None of the values below was calculated or measured; each is a machine-learned estimate of what the named method would yield. Some random noise has been added.

Next is the YGe/Si(110) heterointerface hosting a single Zr interstitial (remark: an idealized interface), where estimated r2SCAN puts the interfacial dopant segregation energy at about -2.0 eV.
With estimated HSE06, the defect-pair binding energy for Pt at an interstitial site next to a vacant Be site in BeO (P63mc) (remark: all defects neutral) is about 11.5 eV.
At the estimated HSE06 level, the neutral-pair binding energy (positive when the pair is more stable than its separate neutral parts) for Br at a site normally held by Si as a nearest neighbour of W at a site normally held by Ge in SiGe is 1.7 eV.
The estimated HSE06 functional places the total binding energy for a single Si2BiV defect in germanium (remark: all defects neutral) at 1.94 eV.
Estimated r2SCAN | the YCu5/Si(001) interface with an interstitial Zr atom (remark: an idealized interface) | interface segregation energy | -2.8 eV
With the estimated r2SCAN+rVV10 functional, the relaxed separation work (lower of the values for leaving the impurity on the film or on the substrate) for an interface holding N at 12.0 atoms per nm² between Pt3Sn(111) and V-ended VB2(0001) (aluminium diboride structure) (remark: this method has passed no lab check, and failed one on pairs that react) works out to 1.5 J/m2.
If you need the binding energy (drop in energy from two distant neutral defects to one neutral pair) for a pair of adjacent defects in 3C-SiC comprising a single S interstitial and a single H interstitial, estimated HSE06 gives 2.3 eV.
According to estimated HSE06, the pair binding energy for Ag at a site normally held by Be in the first coordination shell of a single Ta interstitial in wurtzite BeO (remark: all defects neutral) equals 6.8 eV.
Estimated HSE06 puts the sequential binding energy (energy with which the preformed neutral cluster holds one further neutral interstitial) for the complex formed when a single Zr interstitial joins the P4V complex in Ge (Fd-3m) at about 3.24 eV.
For Ga on the Si sublattice in the interfacial region of HfSi/SiGe(001) (remark: an idealized interface), the dopant segregation energy at the estimated r2SCAN level of theory is about -0.26 eV.
Going by estimated r2SCAN, the segregation energy (minimum dopant energy over interface sites minus its energy within the semiconductor) for a single Mn interstitial at the boundary between SiGe(110) and a film of ZrGe2 (remark: an idealized interface) should be about -2.3 eV.
